Estimates, from a fitted model

# ML-estimated lattice thermal conductivity [W m⁻¹ K⁻¹]; ML-estimated thermal expansion coefficient [10⁻⁶/K]; ML-estimated bulk modulus B [gigapascals]; ML-estimated enthalpy of formation [eV/atom]
CuIn0.9Al0.1Te2 is 3.83 9 44 -0.35
ReTeSe [F-43m] is 10.4 9 80 -0.33
Sr9In4Co6P14 is 3.31 14 65 -0.86
Ba3P4Si2 is 1.97 11 46 -1.01
Sn0.95Ge0.05Sb2Te4 is 0.51 20 32 -0.21
CsSe is 0.55 30 14 -1.15
Al2FeS4 is 6.8 10 59 -1.15
Ba3AlSb3 is 0.86 15 30 -1.05
ScCuSeO is 2.09 14 90 -2.06
TeAs2Os is 4.34 8 100 -0.26
MgMn2As2 is 4.56 14 52 -0.53
Ba3Ag2(GeS4)2 is 0.69 13 44 -1.29
ZnFeAs is 3.83 17 100 -0.20
CaMg0.35Ga1.65 is 2.55 19 48 -0.43
Nb0.731Fe0.129PdSb is 2.07 12 130 -0.44
Sr2Si3Ge2Te3O9 is 2.09 11 56 -2.30
NbCoAl is 11.7 9 190 -0.43
Sc18In4SiS15 is 6.8 13 90 -1.77
Mo6AuSe7 is 2.01 14 55 -0.48
PtBi2S is 1.63 12 80 -0.34
AlAs0.42P0.58 is 35.1 3.7 80 -0.74
Pr0.9Fe2.4Os1.6Sb12 [Im-3] is 1.26 12 100 -0.22
In0.8Ga0.2P is 33.0 5.3 71 -0.38
AgMgGaS3 is 1.72 5.7 63 -0.99